formula & symmetry & method & heat of formation [eV atom⁻¹] \\
\hline
Fe$_5$Ga$_9$Mg$_8$Y & R3 & ML-DFT (r2SCAN) & -0.1 \\
Pt$_4$Mg$_7$La$_3$ & C2/m & ML-DFT (r2SCAN) & -0.8 \\
Ni6BP2 & P-6 & ML-DFT (r2SCAN) & -0.4 \\
Au$_{14}$Ag$_4$VMg$_2$ & P$\bar{6}$m2 & ML-DFT (r2SCAN) & -0.2 \\
vanadium pentoxide & Cm & ML-r2SCAN+rVV10 & -2.5 \\
molybdenum dinitride & C2/m & ML-r2SCAN+rVV10 & -0.3 \\
Ni$_3$Mo$_4$O$_{15}$ & C2/m & ML-r2SCAN+U+rVV10 & -1.7 \\
CdCu$_2$Br$_4$ & I$\bar{4}$2m & ML-hybrid DFT (HSE06) & -0.7 \\